ML estimates for possibly hypothetical materials

When amorphous SiO2 with a Ta3Mo overlayer is calculated with ML-r2SCAN meta-GGA (remark: a learned potential made the glass; this method failed a lab check), the effective work function is 4.0 eV.
When amorphous HfSiO4 with a crystalline RhW overlayer is calculated with ML-r2SCAN meta-GGA (remark: a learned potential made the glass; this method failed a lab check), the effective work function is 4.7 eV.
We ran ML-r2SCAN meta-GGA on amorphous HfO2 with an Al3Be overlayer (remark: a learned potential made the glass; this method failed a lab check) and found that its effective work function is 3.5 eV.
We ran ML-r2SCAN meta-GGA on HfV on amorphous ZrO2 with 4.5 O/nm² between them (remark: a learned potential made the glass; this method failed a lab check) and found that its effective work function is 3.6 eV.